Machine-learning estimates for real and hypothetical materials (not simulated directly):

Calculations on Na(110) on Ga2O3(01−12) (corundum structure) with ML-r2SCAN+rVV10 (remark: this method failed a lab check) yield a contact angle of 0 degrees. Calculations on the NiAl (110)–TiO2-ended cubic perovskite-type SrTiO₃ (001) interface with ML-r2SCAN+rVV10 (remark: this method failed a lab check) yield a contact angle of 112 degrees. With ML-r2SCAN+rVV10, we obtain for the RuAl (110)–X1 oxyorthosilicate-type La₂SiO₅ (100) interface (remark: this method failed a lab check) a contact angle of 125 degrees. With ML-r2SCAN+rVV10, we obtain for TiN(001) on B-ended HfB2(0001) (aluminium diboride structure) (remark: this method failed a lab check) a contact angle of 42 degrees. Calculations on the Zr (0001)–trigonal boria-type B₂O₃ (01−11) interface with ML-r2SCAN+rVV10 (remark: this method failed a lab check) yield a contact angle of 110 degrees. With ML-r2SCAN+rVV10, we obtain for the Ba (110)–anti-rutile-type Ti₂N (111) interface (remark: this method failed a lab check) a contact angle of 0 degrees. With ML-r2SCAN+rVV10, we obtain for the Ta (110)–B-ended aluminium diboride-type TiB₂ (0001) interface (remark: this method failed a lab check) a contact angle of 5 degrees. Calculations on the W (110)–scheelite-type LiYF₄ (112) interface with ML-r2SCAN+rVV10 (remark: this method failed a lab check) yield a contact angle of 145 degrees. With ML-r2SCAN+rVV10, we obtain for Cu(001) on Al2SiO5(001) (andalusite structure) (remark: this method failed a lab check) a contact angle of 123 degrees. With ML-r2SCAN+rVV10, we obtain for the Pt (111)–ThH2-type Pt₂Si (100) interface (remark: this method failed a lab check) a contact angle of 46 degrees. Calculations on RuAl(110) on CaWO4(001) (scheelite structure) with ML-r2SCAN+rVV10 (remark: this method failed a lab check) yield a contact angle of 133 degrees. Calculations on the K (110)–rock salt-type LiCl (001) interface with ML-r2SCAN+rVV10 (remark: this method failed a lab check) yield a contact angle of 88 degrees. With ML-r2SCAN+rVV10, we obtain for the CoAl (110)–bixbyite-type Y₂O₃ (110) interface (remark: this method failed a lab check) a contact angle of 121 degrees. Calculations on the Ru (0001)–TiSi-ended Mn5Si3-type Ti₅Si₃ (0001) interface with ML-r2SCAN+rVV10 (remark: this method failed a lab check) yield a contact angle of 63 degrees. Calculations on the V (110)–molybdenum disilicide-type MoSi₂ (001) interface with ML-r2SCAN+rVV10 (remark: this method failed a lab check) yield a contact angle of 48 degrees. With ML-r2SCAN+rVV10, we obtain for the V (110)–rock salt-type TiC (001) interface (remark: this method failed a lab check) a contact angle of 63 degrees. With ML-r2SCAN+rVV10, we obtain for the Ru (0001)–β-YF3-type YF₃ (010) interface (remark: this method failed a lab check) a contact angle of 147 degrees. With ML-r2SCAN+rVV10, we obtain for the Na (110)–thortveitite-type Sc₂Si₂O₇ (110) interface (remark: this method failed a lab check) a contact angle of 17 degrees. With ML-r2SCAN+rVV10, we obtain for the Pb (001)–fluorite-type ThO₂ (111) interface (remark: this method failed a lab check) a contact angle of 95 degrees. With ML-r2SCAN+rVV10, we obtain for the TiN (001)–cuprite-type Cu₂O (111) interface (remark: this method failed a lab check) a contact angle of 88 degrees. Calculations on the Al₃Sc (111)–FeB-type ZrSi (111) interface with ML-r2SCAN+rVV10 (remark: this method failed a lab check) yield a contact angle of 50 degrees. Calculations on the CoAl (110)–cubic perovskite-type SrVO₃ (110) interface with ML-r2SCAN+rVV10 (remark: this method failed a lab check) yield a contact angle of 118 degrees. Calculations on the Sr (111)–orthorhombic perovskite-type LaScO₃ (100) interface with ML-r2SCAN+rVV10 (remark: this method failed a lab check) yield a contact angle of 0 degrees. Calculations on the Ir (001)–δ-MoN-type MoN (10−11) interface with ML-r2SCAN+rVV10 (remark: this method failed a lab check) yield a contact angle of 70 degrees.